Estimates, from a fitted model

# ML-estimated bulk modulus [GPa]
Ba(MnAs3)4 is 63
hexagonal Ta2Rh2C [P63/mmc] is 280
Ca2MnCu2Se2O2 is 72
cubic GeN3 [Pm-3n] is 80
Sr2Bi2Ni3O2 is 68
Al3C is 120
TiTaGaC is 200
Al0.5Fe0.5O2H is 150
BO is 43
DyFe3Ni3Pt6 is 200
SrTi6 is 72
cubic Mo2As [Fd-3m] is 220
C4CrGd2 [Ibam] is 130
CaCeO3 is 120
HfTi2O6 is 180
MgAl9Fe2 is 100